Machine-learning estimates, not calculations

{"compound": "hexagonal Zr(10-11)/orthorhombic BiTaO4(100) stack", "method": "ML-r²SCAN+rVV10", "remark": "this method failed a lab check: work of separation", "work of separation [J/m²]": 3.63}
{"compound": "P63/mcm Hf5Si3(0001) on P63/mcm Hf5Al3N(0001)", "method": "ML-r²SCAN+rVV10", "work of separation [J/m²]": 4.9}
{"compound": "face-centered cubic Pd(111)/cubic LaSn3(111) stack", "method": "ML-r²SCAN+rVV10", "work of separation [J/m²]": 3.23}
{"compound": "ilmenite-type CaSnO3(0001)/hexagonal MoS2(0001) stack", "method": "ML-r²SCAN+rVV10", "work of separation [J/m²]": 0.46}
{"compound": "face-centered cubic Pt(110)/tetragonal BaO2(001) stack", "method": "ML-r²SCAN+rVV10", "remark": "this method failed a lab check: work of separation", "work of separation [J/m²]": 1.09}
{"compound": "P-Ti3AlC(100)/cubic ScAl3(110) stack", "method": "ML-r²SCAN+rVV10", "work of separation [J/m²]": 3.01}
{"compound": "hexagonal close-packed Os(10-11)/CuAu-I-type MnPt(101) stack", "method": "ML-r²SCAN+rVV10", "work of separation [J/m²]": 4.83}
{"compound": "1T-PtTe2(0001)/cubic CsF(110) stack", "method": "ML-r²SCAN+rVV10", "remark": "this method failed a lab check: work of separation", "work of separation [J/m²]": 0.23}
{"compound": "tetragonal RuIn3(101)/monoclinic TiS3(001) stack", "method": "ML-r²SCAN+rVV10", "work of separation [J/m²]": 0.94}
{"compound": "R-3m Sb(0001) on Fm-3m GdSb(100)", "method": "ML-r²SCAN+rVV10", "work of separation [J/m²]": 0.66}
{"compound": "tetragonal TiH2(112)/cubic LiBr(110) stack", "method": "ML-r²SCAN+rVV10", "remark": "this method failed a lab check: work of separation", "work of separation [J/m²]": 0.64}
{"compound": "cubic Ag2O(110)/tetragonal AlGaAs2(112) [zincblende (110)] stack", "method": "ML-r²SCAN+rVV10", "work of separation [J/m²]": 1.97}
{"compound": "Zr(0001)/FeB-structured TiSi(210) stack", "method": "ML-r²SCAN+rVV10", "remark": "this method has passed no lab check, and failed one on pairs that react", "work of separation [J/m²]": 3.42}
{"compound": "hexagonal FeSn(20-21)/hexagonal YCu5(10-10) stack", "method": "ML-r²SCAN+rVV10", "work of separation [J/m²]": 2.31}
{"compound": "tetragonal Hf2Ge(101)/hexagonal MoSe2(0001) stack", "method": "ML-r²SCAN+rVV10", "remark": "this method failed a lab check: work of separation", "work of separation [J/m²]": 0.75}
{"compound": "Pm-3m ScAl3(110) on Fm-3m MgO(100)", "method": "ML-r²SCAN+rVV10", "remark": "this method failed a lab check: work of separation", "work of separation [J/m²]": 0.97}
{"compound": "tetragonal Zr3Si(100)/hexagonal Mg(0001) stack", "method": "ML-r²SCAN+rVV10", "work of separation [J/m²]": 2.06}
{"compound": "NiAs-type RhTe(10-10)/cubic perovskite KMgH3(110) stack", "method": "ML-r²SCAN+rVV10", "remark": "this method failed a lab check: work of separation", "work of separation [J/m²]": 1.2}
{"compound": "cubic YMg(110)/B1 LiF(100) stack", "method": "ML-r²SCAN+rVV10", "remark": "this method failed a lab check: work of separation", "work of separation [J/m²]": 0.41}
{"compound": "tetragonal WO3(001)/cubic LiBr(100) stack", "method": "ML-r²SCAN+rVV10", "work of separation [J/m²]": 0.3}
{"compound": "cubic TiIr3(110)/cubic GaN(110) stack", "method": "ML-r²SCAN+rVV10", "remark": "this method failed a lab check: work of separation", "work of separation [J/m²]": 2.71}
{"compound": "tetragonal ZnGeAs2(110)/orthorhombic LaScO3(100) stack", "method": "ML-r²SCAN+rVV10", "work of separation [J/m²]": 1.22}
{"compound": "cubic ScN(100)/B1 MgO(100) stack", "method": "ML-r²SCAN+rVV10", "work of separation [J/m²]": 0.63}
{"compound": "Pm-3m MgPd(110) on Fm-3m MgS(100)", "method": "ML-r²SCAN+rVV10", "remark": "this method failed a lab check: work of separation", "work of separation [J/m²]": 0.75}
{"compound": "CoAl(110)/scheelite-structured CaWO4(112) stack", "method": "ML-r²SCAN+rVV10", "remark": "this method failed a lab check: a work of adhesion's change between two substrates", "work of separation [J/m²]": 0.78}
{"compound": "cubic ThN(100)/orthorhombic NdBO3(100) stack", "method": "ML-r²SCAN+rVV10", "remark": "this method failed a lab check: work of separation", "work of separation [J/m²]": 1.68}
{"compound": "orthorhombic Zr3AlN(021)/cubic MgAu(110) stack", "method": "ML-r²SCAN+rVV10", "work of separation [J/m²]": 2.66}
{"compound": "Im-3m Na(100) on I4/mcm Ta2Si(101)", "method": "ML-r²SCAN+rVV10", "work of separation [J/m²]": 1.22}
{"compound": "rhombohedral Ni3S2(01-12)/orthorhombic BaCl2(100) stack", "method": "ML-r²SCAN+rVV10", "remark": "this method failed a lab check: work of separation", "work of separation [J/m²]": 0.67}
{"compound": "orthorhombic Pd3S(001)/cubic HfRu(100) stack", "method": "ML-r²SCAN+rVV10", "work of separation [J/m²]": 5.03}
{"compound": "P4/mmm PdHg(101) on C2/c BiO2(100)", "method": "ML-r²SCAN+rVV10", "remark": "this method failed a lab check: work of separation", "work of separation [J/m²]": 0.81}
{"compound": "I41/amd Sn(101) on Pm-3m TbHg(110)", "method": "ML-r²SCAN+rVV10", "work of separation [J/m²]": 1.72}